The numbers that follow are not calculations or measurements: all are machine-learned estimates of what the specified method would give. Some random noise has been added.

Going by ML-predicted HSE06, the binding energy (cost of moving the two defects far apart, all species neutral) for the 1NN complex of one Co atom in an interstitial position with an extra C atom between lattice sites in Si should be about 1.5 eV.
System: an interstitial N atom added to a monovacancy with one Bi substituted in its first shell in silicon (remark: all defects neutral); functional: ML-predicted HSE06; interstitial trapping energy: 3.7 eV.
Turning to germanium containing an interstitial W atom attached to the Ga3V complex (remark: all defects neutral), the ML-predicted HSE06 stepwise interstitial binding energy amounts to 2.9 eV.
In this work, the trap binding energy (last interstitial only, all species neutral, positive if trapped) for an extra Al atom between lattice sites added to a vacancy decorated with four Si on adjacent substitutional sites in germanium at the ML-predicted HSE06 level is 5.84 eV.
In ML-predicted HSE06, the interstitial-to-cluster binding energy associated with an interstitial S atom bound to the dopant-decorated vacancy P3V in Ge (remark: all defects neutral) is 2.20 eV.
For a complex of one vacancy and one Sn and two Mg on adjoining lattice sites in Ge (Fd-3m) (remark: all defects neutral), we find the ML-predicted HSE06 total vacancy-dopant binding energy to be 3.4 eV.
For a system consisting of a cluster of two Ga and one Bi substituted next to a vacancy in Si (Fd-3m), the ML-predicted HSE06 overall cluster binding energy (all species neutral, positive when more stable than the fully separated parts) is 5.0 eV.
The ML-predicted HSE06 interstitial trapping energy for the B4V complex in Ge after capturing the B_i defect (remark: all defects neutral) is about 4.00 eV.
Modelling SiGe, ordered as zinc blende (the real alloy is random) with a single Au atom replacing Ge sitting right next to substitutional Au on the Si site with ML-predicted HSE06, one finds that the neutral complex binding energy is 0.69 eV.
Result for a single Mg atom replacing Ge in the first coordination shell of W substituting for Si in SiGe, ordered as zinc blende (the real alloy is random), ML-predicted HSE06 level, neutral complex binding energy: 1.88 eV.
The ML-predicted HSE06 prediction for the pairing energy (isolated neutral defects minus neutral pair, positive if bound) of the Al-on-Ge substitution as a nearest neighbour of the Ba_Ge substitutional defect in germanium is about 0.9 eV.
The ML-predicted HSE06 number for the neutral-pair binding energy (positive when the pair is more stable than its separate neutral parts) of one Sb atom in place of a host Ge atom with a substitutional Pt atom as its nearest neighbour in Ge is 1.4 eV.
